Estimates only: a machine-learned model predicted what each named method would give, and no value below is a calculation or measurement. Some random noise has been added.

At the surrogate HSE06 level, the full dissociation energy (cost of separating the cluster into a vacancy and individual dopants, all neutral) for a single GaMg3V defect in diamond-cubic germanium is 3.8 eV.
The complex binding energy (neutral defects, isolated defects minus complex) that surrogate HSE06 assigns to the Ca-B pair (Ca_Ge–B_Ge) in zinc-blende Si0.5Ge0.5 (compositionally ordered alloy) is 0.7 eV.
Question: For a defect pair of substitutional Mo and substitutional Nb in diamond-cubic germanium (Fd-3m), what is the binding energy (positive if they attract) (between neutral defects) in surrogate HSE06? Answer: 1.8 eV.
This section concerns N_{i}–Au_{i} in germanium (Ge), whose E_b (positive = bound) for neutral pair from neutral constituents in surrogate HSE06 is 1.4 eV.
The table lists the surrogate HSE06 E_bind (neutral defects, positive = bound) for a pair made of vanadium at a substitutional site and beryllium at a substitutional site in Si as 1.3 eV.
The surrogate HSE06 result for the trapping energy (energy released when the neutral cluster binds one more neutral interstitial) of a vacant site bordered by three Se in substitutional positions in diamond cubic silicon with a single hydrogen interstitial attached is 3.02 eV.
For a complex of an yttrium substitutional and a manganese substitutional in α-germanium, the complex binding energy (neutral defects, positive if bound) expected from surrogate HSE06 is 1.78 eV.
For a system consisting of Li on Si's site next to interstitial Cr in zinc-blende SiGe (F-43m, an ordered alloy), the surrogate HSE06 binding energy (positive if they attract) (between neutral defects) is 2.0 eV.
Turning to a Cu–H defect pair ($\mathrm{Cu_{i}}$–$\mathrm{H_{Ge}}$) in zinc-blende SiGe (modeled as an ordered alloy), the surrogate HSE06 binding energy E$_{b}$ for neutral pair from neutral constituents (positive if bound) amounts to 2.9 eV.
Surrogate HSE06 | a complex of one vacancy and three P on adjoining lattice sites in diamond cubic silicon with an extra hydrogen atom between lattice sites attached | trapping energy (energy released when the neutral cluster binds one more neutral interstitial) | about 3.0 eV
Using surrogate HSE06, we find that the sequential binding energy (energy with which the preformed neutral cluster holds one further neutral interstitial) for the complex formed when a single nickel interstitial joins a vacancy whose nearest neighbours include one P in diamond-cubic Ge (No. 227) is 3.7 eV.
Entry for the V_Ge–W_i pair in zincblende Si0.5Ge0.5 (ordered arrangement of the alloy atoms): surrogate HSE06 E_bind (positive = bound) for neutral pair from neutral constituents = 2.5 eV.
The table lists the surrogate HSE06 incremental interstitial binding energy for scandium at an interstitial site attached to the vacancy-centred As2V cluster in diamond cubic Si (Fd-3m) (remark: all defects neutral) as 3.0 eV.
Next is the (F_Ge–Ru_i) defect complex in germanium, where surrogate HSE06 puts the pairing energy (> 0 is attractive) for neutral defects at 2.0 eV.
Question: For an interstitial titanium atom held at a complex of one vacancy and three B on adjoining lattice sites in diamond cubic Si (Fd-3m), what is the neutral-interstitial binding energy in surrogate HSE06? Answer: 4.0 eV.
With exchange and correlation described by surrogate HSE06, the neutral-interstitial binding energy for the Bi4V cluster in Ge with an interstitial fluorine atom attached is 1.0 eV.
